According to ML-HSE06 hybrid DFT, a missing P atom (V(P)) in CsMg2P3Zn2 (space group Pmmm) (remark: further charges may be stable) has an ε(+/0) − Ev of 1.35 eV.

According to ML-r2SCAN meta-GGA, the (100) face of OSr (space group I4/m) has an E_vac − E_VBM of 3.54 eV.

According to ML-r2SCAN+rVV10, the P63/mmc Zr(0001)/R-3c Ti2O3(0001) interface (remark: this method failed a lab check) has a work per unit area to separate the interface into two free surfaces of 2.90 J/m².

At the ML-r2SCAN with HSE06 band edges level, the HfSi2/β-Ga2O3(001) interface (remark: this method failed a lab check) shows an n-type Schottky barrier of -0.05 eV.

At the ML-r2SCAN+rVV10 level, the P63/mmc Zr(0001)/P-62m ZnP(10-10) interface (remark: this method failed a lab check) shows a work per unit area to separate the interface into two free surfaces of 3.21 J/m².

At the ML-r2SCAN meta-GGA level, TlSrAlF6 (space group P-31c) shows an average LTC at room temperature excluding isotope scattering, from r2SCAN Boltzmann transport calculations of 0.86 W/m-K.

At the ML-r2SCAN+rVV10 level, H16N19O (space group I-42d) shows an estimated bandgap of 0.56 eV.

At the ML-r2SCAN meta-GGA level, a neutral missing Cr atom (V(Cr)) in Cd2Cr3Mn (space group R-3m) (μ_Cr at the Cr-rich limit) shows a ΔEf of 0.80 eV.

At the ML-r2SCAN+rVV10 level, I6Li2Te (space group R-3) shows a formation energy from the elements of -0.67 eV atom⁻¹.

At the ML-r2SCAN+rVV10 with HSE06 band edges level, an Al-for-Mg substitution (Al(Mg)) in ordered Mg0.125Cd0.875Te (space group F-43m) (remark: further charges may be stable) shows an ε(+/0) − Ev of 1.76 eV.

At the ML-HSE06 hybrid DFT level, the (010) surface of Bi2WO6 (space group Pmn21) (from the bulk band edges) shows an E_vac − E_VBM of 7.52 eV.

According to ML-HSE06 + SOC, the Zn0.5Mg0.5S–InP heterointerface, coherently strained to (001)-oriented GaSb (remark: this method failed a lab check) has a conduction band offset of the second layer with respect to the first layer of -0.59 eV.

According to ML-r2SCAN meta-GGA, the PdCu3/InGaAs2(001) interface has an interface energy E_int of 0.71 J/m².

At the ML-r2SCAN meta-GGA level, amorphous Zr22Zn28Ca40Ti10 (remark: a learned potential made the glass) shows a formation energy of 0.07 eV atom⁻¹.

According to ML-r2SCAN+rVV10, CrHf (space group Pm-3m) has an estimated bandgap of 0.00 eV.

At the ML-r2SCAN, from the Fermi surface level, GePd7 (space group Fm-3m) shows a mean intraband plasma frequency of 3.79 eV.

At the ML-r2SCAN meta-GGA level, an isolated Si solute atom in Ru (space group P63/mmc) shows a dissolution energy from the elemental solute of -0.48 eV.

At the ML-HSE06 + SOC level, the InAs0.6875Sb0.3125–In0.9375Al0.0625As heterointerface, coherently strained to (001)-oriented InP (remark: this method failed a lab check) shows a conduction band offset of the second layer with respect to the first layer of -0.04 eV.

At the ML-r2SCAN+rVV10 level, AgCl6Fr2Lu (space group Fm-3m) shows a valence-band hole effective mass of 1.18 m0.

At the ML-HSE06 hybrid DFT level, Br18Cl6Na4Rb15Tl5 (space group R-3m) shows an estimated bandgap of 4.49 eV.

According to ML-r2SCAN+rVV10, ordered Sr0.5Ca0.5Te0.5Se0.5 (space group R3m) has a G of 28.5 GPa.

According to ML-r2SCAN meta-GGA, the (011) face of AlGe2U2 (space group Immm) has an E_vac − EF of 3.68 eV.

According to ML-r2SCAN meta-GGA, the (01-11) face of Al2BaO8Ti2 (space group P-3) has an E_vac − E_VBM of 6.99 eV.

At the ML-r2SCAN+rVV10 level, Bi3Br5C (space group C2/c) shows a formation energy from the elements of -0.50 eV atom⁻¹.